Calculated results with some random noise added

## cubic scandium sesquioxide (Ia-3), Al–vacancy complex (Al_Sc–V_Sc)
approximate HSE results
remark: the host may rearrange around Al_Sc–v_Sc(+1); the host may rearrange around v_Sc(+1)
binding energy of the complex (Al_Sc^0 + V_Sc^+ ⇌ (Al_Sc–V_Sc)^+, positive means attraction): 0.58 eV

## theta-aluminum(III) oxide, N–Si complex (N_O–Si_Al)
approximate HSE results
binding energy of the complex (N_O^- + Si_Al^+ ⇌ (N_O–Si_Al)^0, positive means attraction): 1.09 eV

## beta-trisilicon tetranitride, C–O complex (C_Si–O_i)
approximate HSE results
remark: some electrons of C_Si–O_i(-6) may be the host's own; C_Si–O_i(-6) may not be converged; C_Si–O_i can rearrange into a lower defect; C_Si(-4) can rearrange into a lower defect; some electrons of C_Si(-4) may be the host's own; C_Si(-4) may not be converged; the host may rearrange around O_i(-2)
binding energy of the complex (C_Si^4- + O_i^2- ⇌ (C_Si–O_i)^6-, positive means attraction): -1.31 eV

## gallium monoarsenide, B–O complex (B_Ga–O_As)
approximate HSE results
remark: B_Ga–O_As(-3) has rearranged away from the named sites; the host may rearrange around O_As(-1)
binding energy of the complex (E_F at the CBM, positive means attraction): 1.1 eV

## elemental silicon, Au on a lattice site paired with a vanadium interstitial defect
approximate HSE results
binding energy of the complex (Au_Si^- + vanadium_i^+ ⇌ (Au_Si–vanadium_i)^0, positive means attraction): 1.73 eV

## monoclinic zirconium(IV) oxide, Ti–Y complex (Ti_Zr–Y_Zr)
approximate HSE results
binding energy of the complex (neutral pair from neutral constituents, positive means attraction): -0.28 eV

## zinc-blende boron monoarsenide, As–H complex (As_B–H_i)
approximate HSE results
binding energy of the complex (neutral pair from neutral constituents, positive means attraction): 1.44 eV

## indium monophosphide, C–Se complex (C_P–Se_P)
approximate HSE results
binding energy of the complex (C_P^- + Se_P^+ ⇌ (C_P–Se_P)^0, positive means attraction): 0.22 eV

## beta-Ga2O3 (C2/m), C on O's site next to interstitial Li
approximate HSE results
remark: the host may rearrange around C_O–Li_i(+3); the host may rearrange around C_O(+2)
binding energy of the complex (C_O^2+ + Li_i^+ ⇌ (C_O–Li_i)^3+, positive means attraction): -0.35 eV

## ordered Hf0.5Zr0.5O2 (Pc), Al–Mg complex (Al_Hf–Mg_Hf), ordered alloy structure
approximate HSE results
remark: the host may rearrange around Al_Hf–Mg_Hf(-1)
binding energy of the complex (Al_Hf^0 + Mg_Hf^- ⇌ (Al_Hf–Mg_Hf)^-, positive means attraction): 1.73 eV

## rhombohedral lanthanum aluminium oxide, Mg–Si complex (Mg_Al–Si_Al)
approximate HSE results
binding energy of the complex (Mg_Al^0 + Si_Al^+ ⇌ (Mg_Al–Si_Al)^+, positive means attraction): 0.21 eV

## germanium, vacancy–F complex (V_Ge–F_i)
approximate HSE results
binding energy of the complex (neutral pair from neutral constituents, positive means attraction): 1.88 eV

## gallium mononitride, Cd–Li complex (Cd_Ga–Li_Ga)
approximate HSE results
binding energy of the complex (Cd_Ga^- + Li_Ga^- ⇌ (Cd_Ga–Li_Ga)^2-, positive means attraction): -0.63 eV

## cubic diamond (carbon), Mg–O complex (Mg_C–O_C)
approximate HSE results
binding energy of the complex (Mg_C^0 + O_C^+ ⇌ (Mg_C–O_C)^+, positive means attraction): 5.29 eV

## aluminium nitride, Ca–Mg complex (Ca_Al–Mg_Al)
approximate HSE results
binding energy of the complex (E_F at the VBM, positive means attraction): 0.25 eV

## zirconium(IV) silicate (I41/amd), P–P complex (P_Si–P_Si)
approximate HSE results
binding energy of the complex (P_Si^+ + P_Si^+ ⇌ (P_Si–P_Si)^2+, positive means attraction): -0.14 eV

## c-diindium trioxide, C–Zn complex (C_O–Zn_In)
approximate HSE results
binding energy of the complex (E_F at the CBM, positive means attraction): 2.38 eV

## 4H-carborundum, vacancy–vacancy complex (V_C–V_C)
approximate HSE results
binding energy of the complex (V_C^- + V_C^- ⇌ (V_C–V_C)^2-, positive means attraction): 1.95 eV

## zinc monoxide, Cu–Zn complex (Cu_Zn–Zn_i)
approximate HSE results
binding energy of the complex (E_F at the CBM, positive means attraction): 2.38 eV

## monoclinic hafnium(IV) oxide (P21/c), Al–Sn complex (Al_Hf–Sn_Hf)
approximate HSE results
binding energy of the complex (Al_Hf^0 + Sn_Hf^0 ⇌ (Al_Hf–Sn_Hf)^0, positive means attraction): 0.11 eV

## indium gallium zinc oxide (P2/m), Ga–Hf complex (Ga_Zn–Hf_In), ordered alloy structure
approximate HSE results
binding energy of the complex (Ga_Zn^+ + Hf_In^+ ⇌ (Ga_Zn–Hf_In)^2+, positive means attraction): -0.43 eV

## cubic yttrium sesquioxide (Ia-3), Al–Si complex (Al_Y–Si_Y)
approximate HSE results
remark: some electrons of Al_Y–Si_Y(-2) may be the host's own
binding energy of the complex (Al_Y^- + Si_Y^- ⇌ (Al_Y–Si_Y)^2-, positive means attraction): 0.32 eV

## aluminium arsenide, Te–vacancy complex (Te_As–V_As)
approximate HSE results
remark: the host may rearrange around Te_As–v_As(-1); Te_As–v_As can rearrange into a lower defect
binding energy of the complex (Te_As^+ + V_As^- + e⁻ ⇌ (Te_As–V_As)^-, positive means attraction): 0.95 eV

## zinc-blende Si0.5Ge0.5, P–Sb complex (P_Si–Sb_Si), ordered alloy structure
approximate HSE results
remark: P_Si(+1) can rearrange into a lower defect
binding energy of the complex (P_Si^+ + Sb_Si^+ + e⁻ ⇌ (P_Si–Sb_Si)^+, positive means attraction): -0.32 eV

## red copper oxide (Pn-3m), Cl–Mg complex (Cl_O–Mg_Cu)
approximate HSE results
remark: Cl_O–Mg_Cu(0) can rearrange into a lower defect; Cl_O–Mg_Cu can rearrange into a lower defect
binding energy of the complex (E_F at midgap, positive means attraction): 0.6 eV

## alpha-quartz silicon(IV) oxide (P3221), As–Mg complex (As_Si–Mg_Si)
approximate HSE results
binding energy of the complex (E_F at midgap, positive means attraction): 2.52 eV

## magnesium monoxide, Na–vacancy complex (Na_Mg–V_Mg)
approximate HSE results
binding energy of the complex (E_F at midgap, positive means attraction): -0.75 eV

## hafnon (hafnium(IV) silicate), P–H complex (P_Si–H_i)
approximate HSE results
binding energy of the complex (P_Si^+ + H_i^- ⇌ (P_Si–H_i)^0, positive means attraction): 0.64 eV